Estimates for ideal, clean interfaces

ML-r²SCAN+rVV10 gives Fm-3m MgO(100) on P4/nmm ThOSe(001) a work of separation W_sep of 0.4 J m⁻².
ML-r²SCAN+rVV10 gives PbTiO3(100) [P4mm] covered by TiAl(110) [P4/mmm] (remark: this method failed a lab check: work of separation) a work of separation W_sep of 2.4 J m⁻².
ML-r²SCAN+rVV10 predicts that I4/mmm Y2BiO2(001) on Fm-3m NbN(100) has a work of separation W_sep of 1.6 J m⁻².
ML-r²SCAN+rVV10 gives LaOF(101) [P4/nmm] covered by MoP(0001) [P-6m2] (remark: this method failed a lab check: work of separation) a work of separation W_sep of 1.3 J m⁻².